# Machine-learning estimates for possibly hypothetical materials

glassy GaGeTeSe (atomic ratio Ga:Ge:Te:Se = 11:36:48:5) by ML-r²SCAN+D3 (remark: a learned potential made the glass) => predicted gap without tail states 1.06 eV
monoclinic Al2GaInO6 (space group C2/c, #15) by ML-DFT (r2SCAN) => mean lattice thermal conductivity with one isotope of each element at 300 K by the Boltzmann equation in r2SCAN 6.8 W/(m K)
PbSn0.75Ti0.25O3/PbSnO3 heterojunction, pseudomorphic on Ba0.5Ca0.5Zr0.25Hf0.75O3(001) by an ML model of a dielectric-dependent hybrid+SOC (remark: this method failed a lab check) => hole barrier from the first layer into the second 0.10 eV
rhombohedral Ni2In6LuSb3Te20 (space group R3m, #160), (01-18) surface plane by ML-r²SCAN+rVV10 => work function 5.06 eV
Aurivillius-phase calcium bismuth tantalate (space group Cmc21, #36), La-for-Ca substitution (La_{Ca}), under the most favorable growth conditions for the defect by ML-r²SCAN with HSE06 band edges (remark: further charges may be stable) => formation energy with Fermi level in mid gap -0.69 eV
orthorhombic Ru3Zn5AlY3La6 (space group Pmmn, #59) by ML-DFT (r2SCAN) => plasma frequency 2.10 eV
monoclinic Pt3Pd3Fe2La4O18 (space group C2/m, #12), T = 300 K by ML-r²SCAN+U => isotopically pure lattice thermal conductivity 9.5 W/(m K)
SiO2 with an AlSi metal gate by ML-DFT (r2SCAN) (remark: a learned potential made the glass) => unrelaxed work of separation 1.12 J/m²
Ag2SnTeS2 (space group Imm2), at 300 K by ML-r²SCAN+rVV10 => isotopically pure lattice thermal conductivity 0.49 W/(m K)
CsK2YNb2O8 (space group P3m1) by ML-DFT (r2SCAN) => hole mass 5.0 m_e
tetragonal MoNb2Sb2 (space group P4/mbm, #127) by ML-DFT (r2SCAN) => shear modulus 54 GPa
monoclinic MnGe2Se4 (space group P21/m, #11) by ML-r²SCAN+rVV10 => mean lattice thermal conductivity with one isotope of each element at 300 K by the Boltzmann equation in r2SCAN 1.76 W/(m K)